Estimates from a network trained on simulations (not first-principles results):

Calculations on Ba2ErYO6 [C2/m] with ML-GW (G0W0@r²SCAN) (remark: 4f levels left out) yield an estimated band gap of 4.91 eV.

Calculations on CdAl2O4 [Pnma, orthorhombic] with ML-r2SCAN meta-GGA yield a mean lattice thermal conductivity with one isotope of each element at 300 K by the Boltzmann equation in r2SCAN of 9.3 W/(m K).

With ML-r²SCAN+rVV10 with HSE06 band edges, we obtain for Re(0001) on SrF2(111) (fluorite structure) an electron barrier of 3.38 eV.

With ML-r2SCAN meta-GGA, we obtain for the (100) surface of VPdCuP2 [Pmn21] a surface energy of 1.13 J/m².

Calculations on palladium(111) on Sn-terminated calcium stannate (010) with ML-r²SCAN+rVV10 with HSE06 band edges yield an electron barrier of 1.90 eV.

With ML-RPBE, we obtain for the (001) surface of LaNi5As2 [Immm] an adsorption energy of O by RPBE of -0.97 eV.

Calculations on the tetragonal lanthanum oxytelluride (101)/tetragonal zirconia(101) interface with ML-r²SCAN+rVV10 with HSE06 band edges yield a valence offset (film less substrate) of 4.32 eV.

Calculations on Zn(0001) on Ta2O5(100) (B-type pentoxide structure) with ML-r²SCAN+rVV10 with HSE06 band edges yield an electron barrier of 0.41 eV.

With ML-r2SCAN meta-GGA, we obtain for Cu51Co24Al15P10 amorphous alloy (remark: a learned potential made the glass) a formation energy of -0.08 eV/atom.

Calculations on a V_Sc (q = 0) center in BeSc2S4 [Fd-3m, cubic] (Sc-rich chemical potentials) with ML-r2SCAN meta-GGA yield a defect formation energy of 8.65 eV.

Calculations on Al and Hf on each other's sites in HfAl [Pm-3m, cubic] (charge: 0) with ML-r2SCAN meta-GGA yield an energy to exchange two nearby atoms of 1.20 eV.

With ML-r²SCAN with HSE06 band edges, we obtain for Cr3Ga on Ge(001) (remark: this method failed a lab check) an electron barrier of 0.56 eV.

With ML-r2SCAN meta-GGA, we obtain for Nb7Cu2Ge5 [P4/mbm, tetragonal] a resistivity at 300 K of 62 μΩ cm.

With ML-BEEF-vdW, on RPBE's structures, we obtain for a (110)-oriented surface of NbTc4Ge2 [P42/mnm, tetragonal] an adsorption energy of N by BEEF-vdW of -1.02 eV.

With ML-r2SCAN meta-GGA, we obtain for CaZr2CN2 [P-3m1] a bulk modulus of 192 GPa.

Calculations on Si2GeAs6Pd3 [Pbcn, orthorhombic] with ML-r²SCAN+rVV10 yield an energy of formation of -0.22 eV per atom.